Pr$_2$NiO$_4$ in P4$_2$/ncm, at 300 K by ML-r²SCAN+U => median lifetime (heat carriers) 6 ps
Ca4As2Te in I-42d, at 300 K by ML-r²SCAN => median lifetime (heat carriers) 6 ps
Sr$_3$CaFe$_2$O$_9$ in P6$_3$/mmc, at 300 K by ML-r²SCAN+U => median lifetime (heat carriers) 1.2 ps
W$_2$TeS$_3$ in P3m1, at 300 K by ML-r²SCAN+rVV10 => median lifetime (heat carriers) 57 ps
Cd$_2$Si$_2$As$_3$N in C2, at 300 K by ML-r²SCAN => median lifetime (heat carriers) 58 ps
Ag2MgSiTe2S2 in C2, at 300 K by ML-r²SCAN => median lifetime (heat carriers) 10 ps
Y8SeS7Br8 in Ccce, at 300 K by ML-r²SCAN+rVV10 => median lifetime (heat carriers) 5 ps
Na$_3$Li$_6$Lu$_2$Bi$_9$S$_{22}$ in P2$_1$/m, at 300 K by ML-r²SCAN => median lifetime (heat carriers) 8 ps
Ba$_5$Hf$_3$Se$_2$N$_6$ in I$\bar{4}$2m, at 300 K by ML-r²SCAN => median lifetime (heat carriers) 6 ps
ZnPbO$_2$ in P2$_1$/c, at 300 K by ML-r²SCAN+U => median lifetime (heat carriers) 10 ps
CeGeSiP3 in Cm, at 300 K by ML-r²SCAN => median lifetime (heat carriers) 23 ps
CoNbO$_4$ in C2/m, at 300 K by ML-r²SCAN => median lifetime (heat carriers) 23 ps
ErGaP$_2$ in R3m, at 300 K by ML-r²SCAN => median lifetime (heat carriers) 26 ps
B$_2$O$_3$ in Pna2$_1$, at 300 K by ML-r²SCAN+U => median lifetime (heat carriers) 21 ps
YWO$_4$ in P$\bar{4}$m2, at 300 K by ML-r²SCAN+U => median lifetime (heat carriers) 5 ps
Mn$_2$Ga$_7$Co$_6$Si$_3$S$_{22}$ in P$\bar{1}$, at 300 K by ML-r²SCAN => median lifetime (heat carriers) 35 ps
GeNb$_2$O$_5$ in P2$_1$/c, at 300 K by ML-r²SCAN => median lifetime (heat carriers) 12 ps
Ir$_5$ScSe$_8$ in F$\bar{4}$3m, at 300 K by ML-r²SCAN => median lifetime (heat carriers) 28 ps
Li$_2$Y$_3$Sn$_3$AuS$_9$ in P$\bar{3}$m1, at 300 K by ML-r²SCAN => median lifetime (heat carriers) 3.9 ps
Mg2CdO3 in P-3m1, at 300 K by ML-r²SCAN => median lifetime (heat carriers) 5 ps
CuBaO$_2$ in R$\bar{3}$m, at 300 K by ML-r²SCAN+U => median lifetime (heat carriers) 10 ps
NdCrGe$_2$O$_7$ in P2$_1$/c, at 300 K by ML-r²SCAN => median lifetime (heat carriers) 18 ps
La$_3$MgInS$_7$ in P$\bar{1}$, at 300 K by ML-r²SCAN => median lifetime (heat carriers) 11 ps